Values estimated by a neural network for materials that may not exist (not first-principles results)

amorphous Ge21Zr6S53Te20
functional: ML-r2SCAN+rVV10
remark: a learned potential made the glass
Young's modulus E: 18.1 GPa

melt-quenched amorphous Fe0.46B0.28Co0.15Ni0.11
functional: ML-r²SCAN
remark: a learned potential made the glass; the modulus is about 15% above a fully relaxed glass's
Young's modulus E: 188 GPa

glassy La0.71P0.29O1.79
functional: ML-r2SCAN+rVV10
remark: a learned potential made the glass
Young's modulus E: 70 GPa

glassy aluminum zirconium hafnium lanthanum oxynitride (Zr/(Al+Zr+Hf+La) = 0.31, Hf/(Al+Zr+Hf+La) = 0.22, La/(Al+Zr+Hf+La) = 0.11, N/(N+O) = 0.1)
functional: ML-r2SCAN+rVV10
remark: a learned potential made the glass
Young's modulus E: 135 GPa

glassy Sn0.39Zn0.29Al0.19Si0.13O1.62
functional: ML-r2SCAN+rVV10
remark: a learned potential made the glass
Young's modulus E: 115 GPa

amorphous Fe71Mg29 oxynitride with 25% N
functional: ML-r2SCAN+rVV10
remark: a learned potential made the glass
Young's modulus E: 116 GPa

amorphous Si35Ga32In18Zn15 oxide
functional: ML-r2SCAN+rVV10
remark: a learned potential made the glass
Young's modulus E: 87 GPa

glassy Ti0.59O0.33Si0.08 (ρ = 2.369 g/cm³)
functional: ML-r2SCAN+rVV10
remark: a learned potential made the glass
Young's modulus E: 162 GPa

glassy In0.65Ga0.26Hf0.09O1.55
functional: ML-r2SCAN+rVV10
remark: a learned potential made the glass
Young's modulus E: 113 GPa

melt-quenched amorphous Fe0.52B0.28Co0.13Si0.07
functional: ML-r²SCAN
remark: a learned potential made the glass; the modulus is about 15% above a fully relaxed glass's
Young's modulus E: 200 GPa

glassy Mg0.56Ta0.44O1.66
functional: ML-r2SCAN+rVV10
remark: a learned potential made the glass
Young's modulus E: 115 GPa

glassy Sn0.66Si0.21Ga0.13O1.94
functional: ML-r2SCAN+rVV10
remark: a learned potential made the glass
Young's modulus E: 108 GPa

amorphous Ni95Hf3Al2 oxide
functional: ML-r2SCAN+rVV10
remark: a learned potential made the glass
Young's modulus E: 107 GPa

glassy Te0.54Si0.19Sn0.16Ge0.11
functional: ML-r2SCAN+rVV10
remark: a learned potential made the glass
Young's modulus E: 23.8 GPa

glassy aluminum silicon oxynitride (Si/(Al+Si) = 0.5, N/(N+O) = 0.46)
functional: ML-r2SCAN+rVV10
remark: a learned potential made the glass
Young's modulus E: 178 GPa

amorphous Fe33B36Zr31
functional: ML-r²SCAN
remark: a learned potential made the glass; the modulus is about 15% above a fully relaxed glass's
Young's modulus E: 159 GPa

amorphous Zn30Ga28In27Sn15 oxide
functional: ML-r2SCAN+rVV10
remark: a learned potential made the glass
Young's modulus E: 108 GPa

glassy Te0.75S0.15Mg0.1
functional: ML-r2SCAN+rVV10
remark: a learned potential made the glass
Young's modulus E: 21.3 GPa

glassy Te0.63Ge0.22Se0.15
functional: ML-r2SCAN+rVV10
remark: a learned potential made the glass
Young's modulus E: 18.8 GPa

glassy Al0.72Nb0.17Si0.11O1.73
functional: ML-r2SCAN+rVV10
remark: a learned potential made the glass
Young's modulus E: 132 GPa

amorphous S49B28Ge23 oxynitride with 55% N
functional: ML-r2SCAN+rVV10
remark: a learned potential made the glass
Young's modulus E: 76 GPa

glassy Sb0.49S0.31Ge0.2
functional: ML-r2SCAN+rVV10
remark: a learned potential made the glass
Young's modulus E: 31.2 GPa

glassy Pb0.83P0.17O1.26
functional: ML-r2SCAN+rVV10
remark: a learned potential made the glass
Young's modulus E: 31.1 GPa

glassy Te0.46Sb0.27Se0.27
functional: ML-r2SCAN+rVV10
remark: a learned potential made the glass
Young's modulus E: 19.9 GPa

glassy Ba0.78Se0.17Si0.05
functional: ML-r2SCAN+rVV10
remark: a learned potential made the glass
Young's modulus E: 18.4 GPa

glassy B0.37Ta0.29La0.23Si0.11O1.85
functional: ML-r2SCAN+rVV10
remark: a learned potential made the glass
Young's modulus E: 69 GPa

glassy Sn0.65La0.27Zn0.08O1.78
functional: ML-r2SCAN+rVV10
remark: a learned potential made the glass
Young's modulus E: 106 GPa

amorphous Ge44Se42S14
functional: ML-r2SCAN+rVV10
remark: a learned potential made the glass
Young's modulus E: 26.1 GPa

glassy N0.59Nb0.23B0.18
functional: ML-r²SCAN
remark: a learned potential made the glass; the modulus is about 15% above a fully relaxed glass's
Young's modulus E: 139 GPa

glassy hafnium lutetium oxynitride (Lu/(Hf+Lu) = 0.32, N/(N+O) = 0.75)
functional: ML-r2SCAN+rVV10
remark: a learned potential made the glass
Young's modulus E: 151 GPa

glassy Se0.66Sb0.19Nb0.15
functional: ML-r2SCAN+rVV10
remark: a learned potential made the glass
Young's modulus E: 22.8 GPa

amorphous S66Ca20Y14 oxide
functional: ML-r2SCAN+rVV10
remark: a learned potential made the glass
Young's modulus E: 49.3 GPa